Every entry in this file is a machine-learned estimate of what the listed functional would return, not a calculated or measured result. Some random noise has been added.

In this work, the binding energy Eb for neutral defects (positive if bound) for a Li substitutional on Zn adjacent to the Ta interstitial in cubic zinc telluride at the ML-HSE06 hybrid DFT level is 2.15 eV.
We report the ML-HSE06 hybrid DFT complex binding energy (> 0 is attractive) for neutral defects for a Mo–Zr defect pair (Moᵢ–Zrᵢ) in diamond-cubic Ge (Fd-3m, No. 227) as 1.5 eV.
What does ML-r2SCAN meta-GGA give for the interface segregation energy (referenced to the dopant inside the semiconductor, negative if the best interface site attracts it) of YSb on Si(111) with a single vanadium interstitial at the interface (remark: an idealized interface)? about -1.18 eV.
The ML-HSE06 hybrid DFT number for the defect binding energy (pair and separate parts all uncharged, positive means bound) of the nearest-neighbour pair of a single Ru adatom and the Sn_Mo substitutional defect in single-layer MoSe2 is 2.5 eV.
Within ML-HSE06 hybrid DFT, the pair binding energy (neutral defects, positive if bound) for a vacancy of Ga next to F on As's site in zinc-blende GaAs (F-43m) comes to 2.93 eV.
Next is a pair made of Na in an interstitial position and Cl in an interstitial position in diamond-cubic germanium (Fd-3m, No. 227), where ML-HSE06 hybrid DFT puts the E$_{b}$ for neutral defects (> 0 is attractive) at about 0.9 eV.
The association energy (neutral pair from neutral constituents, positive if bound) obtained with ML-HSE06 hybrid DFT for Cu on Zr's site next to Ru on Si's site in ZrSiO4 (I41/amd) is 1.9 eV.
ML-r2SCAN meta-GGA puts the interfacial dopant segregation energy for the Pt_i defect at the interface between YRh and Si(100) (remark: an idealized interface) at -2.7 eV.
